Machine-learning estimates, not calculations

P6/mmm HfB2(0001) on Pm-3m NdZn(111) was studied in ML-estimated r2SCAN+rVV10, where its work of separation equals 4.5 J/m².
Within ML-estimated r2SCAN+rVV10, Sm$_2$O$_2$S(0001) on a SrGd$_2$O$_4$(001) substrate is found to have a work of separation of 1.2 J/m².
Within ML-estimated r2SCAN+rVV10, Cu$_2$SiS$_3$(010) on a K$_3$Bi(10-11) substrate is found to have a work of separation of 0.8 J/m².
HoTl(100) on a TiAl(110) substrate was studied in ML-estimated r2SCAN+rVV10, where its work of separation equals 2.6 J/m².
ZrGeTe$_4$(010) on a MgGeP$_2$(110) substrate was studied in ML-estimated r2SCAN+rVV10, where its work of separation equals 0.4 J/m².
Within ML-estimated r2SCAN+rVV10, Nb$_3$Al$_2$C(110) on a Sr$_2$Nb$_2$O$_7$(010) substrate (remark: this method failed a lab check: work of separation) is found to have a work of separation of 1.7 J/m².
Within ML-estimated r2SCAN+rVV10, ZrTe(10-10) on a PtGe$_2$(110) substrate is found to have a work of separation of 0.7 J/m².
NiSi$_2$(111) on a Tc(10-10) substrate was studied in ML-estimated r2SCAN+rVV10, where its work of separation equals 3.8 J/m².
Cu(110) on a Ta(100) substrate was studied in ML-estimated r2SCAN+rVV10, where its work of separation equals 4.1 J/m².
Within ML-estimated r2SCAN+rVV10, CoSn$_2$(110) on a cubic BN(110) substrate (remark: this method failed a lab check: work of separation) is found to have a work of separation of 0.5 J/m².
Within ML-estimated r2SCAN+rVV10, P63/mmc Ti3SiC2(10-12) on F-43m InAs(100) (remark: this method failed a lab check: work of separation) is found to have a work of separation of 1.8 J/m².
Within ML-estimated r2SCAN+rVV10, cubic SrZrO$_3$(110) on a ScAlN$_2$(010) [wurtzite (10-10)] substrate is found to have a work of separation of 1.9 J/m².
Within ML-estimated r2SCAN+rVV10, Fddd SrN6(001) on P4/nmm SrHBr(001) is found to have a work of separation of 0.3 J/m².
Pnma Ir2Si(001) on P213 FeSi(110) was studied in ML-estimated r2SCAN+rVV10 (remark: this method failed a lab check: work of separation), where its work of separation equals 4 J/m².
Within ML-estimated r2SCAN+rVV10, K$_2$Se(111) on a KO(111) substrate is found to have a work of separation of 0.4 J/m².
Within ML-estimated r2SCAN+rVV10, BeO(0001)A on a Sr$_3$P$_2$O$_8$(0001) substrate is found to have a work of separation of 2.3 J/m².
Within ML-estimated r2SCAN+rVV10, Fm-3m KF(100) on F-43m ZrCoBi(100) is found to have a work of separation of 0.5 J/m².
Within ML-estimated r2SCAN+rVV10, SrAs(10-10) on a TiS$_3$(001) substrate is found to have a work of separation of 0.9 J/m².
Within ML-estimated r2SCAN+rVV10, V$_3$S(101) on a Cu$_3$Sn(001) substrate is found to have a work of separation of 2.4 J/m².
I-43d Y2C3(100) on Fm-3m MnSe(100) was studied in ML-estimated r2SCAN+rVV10 (remark: this method failed a lab check: work of separation), where its work of separation equals 1.4 J/m².
VRh$_3$(110) on a cubic La(110) substrate was studied in ML-estimated r2SCAN+rVV10, where its work of separation equals 4.4 J/m².
Within ML-estimated r2SCAN+rVV10, Pm-3m ScPt(110) on Pm-3m NdCd(111) is found to have a work of separation of 2.1 J/m².
Within ML-estimated r2SCAN+rVV10, KErTe$_2$(0001) on a Fe$_2$O$_3$(0001) substrate is found to have a work of separation of 0.8 J/m².
the CuPd(110)/N-terminated Ti$_3$AlN(001) interface was studied in ML-estimated r2SCAN+rVV10 (remark: this method has passed no lab check, and failed one on pairs that react), where its work of separation equals 3.2 J/m².
YGe$_3$(010) on a K$_2$Te(110) substrate was studied in ML-estimated r2SCAN+rVV10 (remark: this method failed a lab check: work of separation), where its work of separation equals 0.4 J/m².
Within ML-estimated r2SCAN+rVV10, LuMg(110) on a TaB$_2$(10-12) substrate is found to have a work of separation of 3.9 J/m².
Co$_2$MnSn(100) on a LaMg$_3$(110) substrate was studied in ML-estimated r2SCAN+rVV10, where its work of separation equals 3.2 J/m².
Cu(001) on Sn-ended CaSnO3(010) (orthorhombic perovskite structure) was studied in ML-estimated r2SCAN+rVV10 (remark: this method failed a lab check: a work of adhesion's change between two substrates), where its work of separation equals 1.7 J/m².
Within ML-estimated r2SCAN+rVV10, NbP(101) on a HfTe$_2$(0001) substrate is found to have a work of separation of 0.5 J/m².
Within ML-estimated r2SCAN+rVV10, In(101) on LaGaO3(100) (orthorhombic perovskite structure) (remark: this method failed a lab check: a work of adhesion's change between two substrates) is found to have a work of separation of 0.9 J/m².
LaSb$_5$O$_{12}$(10-14) on a ScNbO$_4$(110) substrate was studied in ML-estimated r2SCAN+rVV10, where its work of separation equals 0.9 J/m².
Within ML-estimated r2SCAN+rVV10, I4/m Hf5Te4(100) on R-3m Bi4Se3(0001) is found to have a work of separation of 0.5 J/m².